formula  space group  case  theory  lattice thermal conductivity at a grain size of 100 nm [W/(m·K)]
MgPd2(BO3)2  R-3, rhombohedral  at 300 K  ML-r2SCAN+U  7.0
TlHgBrCl3  P-1  at 300 K  ML-r2SCAN+rVV10  0.389
Ba2La4CuPtO10  Cmmm, orthorhombic  at 300 K  ML-r2SCAN meta-GGA  2.03
Ba5Er2Al2ZrO13  P6_3/mmc, hexagonal  at 300 K  ML-r2SCAN meta-GGA  1.68
La3Ce4BiO14  C2/c, monoclinic  at 300 K  ML-r2SCAN meta-GGA  1.98
Sr3Mg3ZrNi5As6O28  P-1, triclinic  at 300 K  ML-r2SCAN+U  1.67
NiSiO4  P4_12_12, tetragonal  at 300 K  ML-r2SCAN+U  8.5
CdIn2SeN4  I-42m, tetragonal  at 300 K  ML-r2SCAN+rVV10  8.7
CsScS2  P6_3/mmc, hexagonal  at 300 K  ML-r2SCAN meta-GGA  2.87
HgZn3Te4  P-43m, cubic  at 300 K  ML-r2SCAN+rVV10  1.85
SrCdCr2O8  R-3, rhombohedral  at 300 K  ML-r2SCAN+U  0.99
Ba3Tm(BO3)3  P2_1/c, monoclinic  at 300 K  ML-r2SCAN meta-GGA  1.24
Mn2Te3O8  C2/c, monoclinic  at 300 K  ML-r2SCAN+U  1.47
Li6TaVS8  P31c  at 300 K  ML-r2SCAN+rVV10  1.47
CsScV2O7  P-1  at 300 K  ML-r2SCAN+U  1.28
Na3LaSc3BiTe3Se6  P1, triclinic  at 300 K  ML-r2SCAN+rVV10  0.90